Rough figures, taken from calculations and perturbed at random.

Note that the approximate r2SCAN+rVV10 with HSE06 band edges valence offset (film less substrate) for cubic MgAl2O4 (100) grown on cubic YN (100) is about -3.3 eV.
Within the approximate r2SCAN+rVV10 with HSE06 band edges approximation, the electron barrier from the lower sheet into the upper for ZrSeS on SnS2 takes the value -0.18 eV.
What does approximate r²SCAN give for the segregation energy (from the interior of Ge) of indium occupying Ge or Si lattice sites at the interface of germanium on (110)-oriented silicon (at a coverage of 1.59 × 10¹⁴ atoms cm⁻²)? 0.00 eV.
Method: approximate r2SCAN+rVV10 with HSE06 band edges; property: hole barrier from the lower sheet into the upper; structure: a PbI2/BiBrTe heterobilayer (remark: this method failed a lab check: barrier for holes); value: about 0.91 eV.
Checked the approximate r²SCAN migration barrier (in all three dimensions) for Ga_i migration in bixbyite Sc2O3 (Ia-3, q = +3) and got about 1.5 eV.
For the transition level above valence band (0/-2) of an yttrium dopant on a zirconium site neighboring a lanthanum dopant on a zirconium site in m-ZrO2, approximate r²SCAN yields about 0.5 eV.
